compound, space group, system, functional, remark, result
Ag6Mg2P5, #139, -, ML-r²SCAN, -, lowest plasmon energy 14.8 eV
Au2OsRh4Sn2, #139, -, ML-r²SCAN, -, bulk/shear modulus ratio 3.22
Li5TaMo5Se8, P1, -, ML-r²SCAN, -, net magnetization 0.000 Bohr magnetons per atom
Ho2Zn2In, P4/mbm, -, ML-r²SCAN, -, lightness (L*) 77.0
Mn2O7Ta2, #12, T/K = 300, ML-r²SCAN, -, κL at 100 nm grain size 1.63 W/mK
HgMg2S3, #9, "Va_Mg center, growth conditions most conducive to defect formation", ML-r2SCAN with HSE06 band edges, further charges may be stable, formation energy at the VBM for charge state +2 0.21 eV
K3MoNaO7S4Se3, #80, -, ML-r2SCAN+rVV10, -, vibrational contribution to the free energy at 1000 K -328 meV atom⁻¹
SbPdH, P213, -, ML-r²SCAN, -, Debye sound velocity vD 2.09 km/s